Estimated by a model fitted to DFT

1. rhombohedral perovskite LaAlO3, Ba_La substitution paired with Ti in place of one La atom: ML-predicted HSE06 (remark: shallow levels aren't counted) transition level above valence band (+1/0) 0.41 eV